# Surrogate-model predictions for known or invented materials

Within ML-r2SCAN with HSE06 band edges, Sn on W's site in ErWO4F [P21/c] (in the growth that favours it most) (remark: further charges may be stable) is found to have an E<sub>form</sub> (E<sub>F</sub> at midgap) of 3.37 eV.
Within ML-r2SCAN+rVV10 with HSE06 band edges, a vacancy on the Te sublattice in FrTe<sub>2</sub> [I4/mcm] (defect formation energy minimized over growth conditions) (remark: further charges may be stable) is found to have an E<sub>form</sub> (E<sub>F</sub> at midgap) of 0.56 eV.
Within ML-r2SCAN with HSE06 band edges, Li on Mg's site in Sr2MgWO6 [I4/m] (in the growth that favours it most) (remark: further charges may be stable) is found to have an E<sub>form</sub> (E<sub>F</sub> at midgap) of -0.11 eV.
Within ML-r2SCAN with HSE06 band edges, F on O's site in Sr3(PO4)2 [R-3m] (in the growth that favours it most) (remark: further charges may be stable) is found to have an E<sub>form</sub> (E<sub>F</sub> at midgap) of 1.29 eV.
Within ML-r2SCAN+rVV10 with HSE06 band edges, the Bi self-interstitial in Hf<sub>3</sub>Au<sub>3</sub>Bi<sub>4</sub> [I-43d] (defect formation energy minimized over growth conditions) (remark: further charges may be stable) is found to have an E<sub>form</sub> (E<sub>F</sub> at midgap) of 3.02 eV.
Within an ML model of the study of a defect (r2SCAN+rVV10, against HSE06's band edges), interstitial F in Sb<sub>2</sub>Te<sub>3</sub> [C2/m] (remark: further charges may be stable) is found to have a defect formation energy for a midgap Fermi level, minimized over the allowed atomic chemical potentials of 0.78 eV.
Within an ML model of the study of a defect (r2SCAN+rVV10, against HSE06's band edges, with one trapped carrier's self-interaction removed), an Al-on-Mg substitution in MgTe [P6<sub>3</sub>/mmc] (remark: further charges may be stable) is found to have a defect formation energy for a midgap Fermi level, minimized over the allowed atomic chemical potentials of 0.35 eV.
A Nb-on-Bi substitution in orthorhombic Bi<sub>2</sub>SiO<sub>5</sub> [Cmc2<sub>1</sub>] was studied in an ML model of the study of a defect (r2SCAN, against HSE06's band edges) (remark: further charges may be stable), where its defect formation energy for a midgap Fermi level, minimized over the allowed atomic chemical potentials equals 1.74 eV.
Interstitial H in AlP [F-43m] was studied in an ML model of the study of a defect (r2SCAN, against HSE06's band edges) (remark: further charges may be stable), where its defect formation energy for a midgap Fermi level, minimized over the allowed atomic chemical potentials equals 1.94 eV.
Within an ML model of the study of a defect (r2SCAN, against HSE06's band edges), a Ni-on-In substitution in Cu<sub>2</sub>ZnIn<sub>2</sub>S<sub>5</sub> [Cm] (remark: further charges may be stable) is found to have a defect formation energy for a midgap Fermi level, minimized over the allowed atomic chemical potentials of 0.27 eV.
A Zr-on-Lu substitution in CaAlO(LuO<sub>3</sub>) [Ccc2] (defect formation energy minimized over growth conditions) was studied in ML-r2SCAN with HSE06 band edges (remark: further charges may be stable), where its E<sub>form</sub> (E<sub>F</sub> at midgap) equals -0.87 eV.
Interstitial H in Y3In5O12 [Ia-3d] (in the growth that favours it most) was studied in ML-r2SCAN with HSE06 band edges (remark: further charges may be stable), where its E<sub>form</sub> (E<sub>F</sub> at midgap) equals -0.09 eV.